Estimates, from a fitted model

For each compound: ML-estimated band gap [electron volts]; ML-estimated Debye temperature [K]; ML-estimated melting point [K]
Na2ReH9 5.4, 330, 580
Ge1 Mg1 Na2 S4 3.6, 300, 1140
Cl1 Lu1 O3 Te1 (Pnma) 4.3, 220, 1359
Cd0.8Be0.2Te 1.9, 180, 1226
Ba3 Ho1 In3 O9 (P63cm) 3.4, 340, 1947
Al1 Cs2 Ga1 Se7 Zn3 2.9, 190, 1239
Zn0.8Fe0.2Se 2.2, 260, 1489
Ag2 Mg1 Se8 Zr3 1.2, 200, 1408
Cs1 Li1 O4 Ti1 4.0, 310, 1089
Cu1 Ge1 Ni1 S4 0.9, 330, 1054
Ge0.98Si0.02Se 1.2, 220, 851
Hf0.65Si0.35O2 6.6, 530, 2472
scandium oxide chloride 5.7, 360, 1757
InAs0.58Sb0.42 0.13, 220, 947
Cu3 Li1 O4 Si1 2.9, 400, 1296
Be0.3B0.7 (I41/amd) 1.6, 1300, 2175